ML-DFT (r2SCAN) gives intermetallic KBa$_6$GaPd$_{16}$ (Pbcn, no. 60) a ΔE$_f$ of -0.53 eV atom⁻¹. ML-r2SCAN+rVV10 predicts that Bi1 S4 Sb1 Tl2 (Imma, no. 74) has a ΔE$_f$ of -0.42 eV atom⁻¹. ML-HSEsol gives the zinc vanadium oxide Zn$_3$V$_2$O$_8$ (C2, no. 5) a ΔE$_f$ of -2.07 eV atom⁻¹. ML-hybrid DFT (HSE06) predicts that As4 Be1 Mg1 Si2 (I$\bar{4}$, no. 82) has a ΔE$_f$ of -0.29 eV atom⁻¹.